Compound & Symmetry & System & Functional & Remark & Result \\
\hline
BaSO$_4$(100) & Pnma, orthorhombic & from the bulk band edges & ML-HSE06 & - & valence band maximum below the vacuum level 6.56 eV \\
Ta(110)–LaOBr(001) interface & - & - & ML-r2SCAN+rVV10 & this method failed a lab check & work of separation W$_{sep}$ 0.52 J/m^2 \\
a-Sb$_6$Te$_{70}$Zn$_{24}$ & - & - & ML-r²SCAN & a learned potential made the glass & static k value 27.0 \\
Y5Si3 on GaP(001) & - & - & ML-r²SCAN & - & interfacial energy γ -0.86 J/m^2 \\
Zn$_3$Ga$_4$Si$_4$SnAu$_{12}$ & Cmm2, orthorhombic & - & ML-r²SCAN & - & ΔH$_f$ -0.10 eV atom⁻¹ \\
cubic GaSb(110)/rock-salt TbN(100) heterojunction & - & - & ML-r2SCAN+rVV10 with HSE06 band edges & 4f levels left out & VBO (GaSb relative to TbN) 0.71 eV \\
Mo6AgC & Cm & (110) surface & ML-r²SCAN & - & specific surface energy 2.55 J/m^2 \\
BaCu3S3 & P63/mmc & - & ML-r2SCAN+rVV10 & - & modulus of rigidity 25.0 GPa \\